Surrogate-model predictions

cubic LaN (100) covered by orthorhombic CuTe (001); surrogate r2SCAN+rVV10 (remark: this method failed a lab check: work of separation); ideal work of separation 0.7 J/m2
hexagonal Zr₂InN (0001) covered by cubic Cu (111); surrogate r2SCAN+rVV10; ideal work of separation 4 J/m2
hexagonal VB₂ (101̄1) covered by TiSi₂ (001) (Cmcm); surrogate r2SCAN+rVV10; ideal work of separation 2.7 J/m2
hexagonal AuSn (101̄0) covered by hexagonal YGa₂ (101̄1); surrogate r2SCAN+rVV10; ideal work of separation 1.7 J/m2